ML-r²SCAN gives CaTiB2O6 (R-3, No. 148) a κL (avg., isotopically pure, 300 K, r2SCAN-BTE) of 8.8 W/(m K). ML-r2SCAN with HSE06's shift gives amorphous InGeSe (atomic ratio In:Ge:Se = 17:36:47) (remark: a learned potential made the glass; this method failed a lab check) an estimated band gap energy by the Tauc method of 0.57 eV. ML-r²SCAN gives Lu3Ti on top of a-ZrO2, interfacial oxygen 4.5 nm⁻² (remark: a learned potential made the glass) an unrelaxed W_sep of 4.73 J m-2. ML-r²SCAN gives Ho8Tm8PCSe8S6 (R3m) a plasma frequency of 3.19 eV. ML-r²SCAN gives V2Mo2Pt21Rh7 (P6mm) a plasma frequency of 3.12 eV. ML-r2SCAN+U gives Li16Ru8CrB7O32 (P1) an estimated electronic band gap of 0.40 eV. ML-r2SCAN on a learned potential's paths gives vacancy-mediated N self-diffusion in Ti3CN2 (C2/m, No. 12) (path: the easiest) an E_mig of 3.82 eV. an ML model of a dielectric-dependent hybrid + spin-orbit coupling gives β-Al0.5Ga1.5O3/β-Al1.25In0.25Ga0.5O3 on β-Al1.5Ga0.5O3(010) (remark: this method failed a lab check) a conduction band discontinuity ΔEc (positive if higher in β-Al1.25In0.25Ga0.5O3) of 0.21 eV.